A fitted model's guesses for possibly hypothetical materials:

[ML-r²SCAN] TiB deposited on O-terminated diamond (100): interfacial energy = -5.0 J/m^2
[ML-r²SCAN] Ti6OAl3 (P2_1/m), Al–O exchange defect, charge: 0: defect formation energy E_form of a closely spaced antisite pair = 2.3 eV
[ML-r2SCAN+rVV10 with HSE06 band edges] CaZrO3 (100) (Pnma)/Si2N2O (110) (Cmc2_1) heterostructure, coincidence cell 2: valence band offset (film relative to the substrate) = -0.8 eV
[ML-r2SCAN+rVV10] AgHf2N3 (P3_121): rigidity modulus = 65 GPa
[ML-r²SCAN] Ti6NbMo (P4_2/mnm): room-temperature resistivity = 134 micro-ohm cm
[ML-r2SCAN+U] Lu6Ga2O15 (P31m), V_Ga^{0}, Ga-rich: formation enthalpy = 6.9 eV
[ML-r²SCAN] Ca2FeAlO5 (Pnma), (130) surface: ionization potential (IP) = 4.6 eV
[ML-r²SCAN] double perovskite Ca2AlTaO6: average electron effective mass = 1.5 m_e
[ML-r²SCAN] Pt8Si2H (C2/m): plasma frequency ωp = 4.5 eV
[ML-r2SCAN+rVV10 with HSE06 band edges] PbBrF (001) (P4/nmm)/Si (110) (Fd-3m) heterostructure: valence band offset (film relative to the substrate) = -2.3 eV
[ML-HSE06] Ba3Sr4O7 (Immm), Fe_Ba (remark: further charges may be stable): charge-state transition level (+/0) referenced to the VBM = 2.1 eV
[ML-r2SCAN+rVV10] (NH4)2HgCl4·H2O (Pbam): predicted electronic band gap = 3.1 eV
[ML-HSE06 + SOC] InGaAs (12.5% In)/InAlAs (43.75% In) (substrate: InP(110)) (remark: this method failed a lab check): conduction band offset (second layer relative to the first layer) = 0.6 eV
[ML-r2SCAN+rVV10] HfO2 (110) (Fm-3m)/InGaN2 (010) (Pmc2_1) [wurtzite (10-10)] (remark: this method failed a lab check): work of separation = 1.8 J/m^2
[an ML model of a learned potential] amorphous Ge33Se67: dens. = 3.9 g cm⁻³
[ML-r²SCAN] BeTiN2 (P3m1), (0001) face, from the bulk band edges: ionization potential (IP) = 4.9 eV
[ML-HSE06 + SOC] InAs/In0.125Al0.875As0.125P0.0625Sb0.8125 (substrate: InP(001)) (remark: this method failed a lab check): conduction band offset (second layer relative to the first layer) = 1.1 eV
[ML-HSE06 with spin-orbit coupling] ZnSb2 (I4_122): predicted electronic band gap = 0.2 eV
[ML-r²SCAN] ZnFe2S4 (I-4) (remark: without LO-TO splitting): highest-frequency Γ mode without LO–TO splitting = 364 cm⁻¹
[ML-HSE06] a-Si0.67Y0.21Ta0.12O1.35N0.4 (remark: a learned potential made the glass): predicted bandgap with tail states = 4.1 eV
[ML-r²SCAN] DySbTe2Cl2O8 (C2/m): ε(0) = 23
[ML-r2SCAN with HSE06's shift] a-Al0.73Sr0.15Si0.12O0.67N0.55 (remark: a learned potential made the glass; this method failed a lab check): predicted Tauc gap = 4.3 eV
[ML-r²SCAN] EuCo2P2 (I4/mmm), (105) surface: γ_surf = 1.2 J/m^2
[ML-HSE06] ZrVSe9 (P-1): predicted electronic band gap = 1.3 eV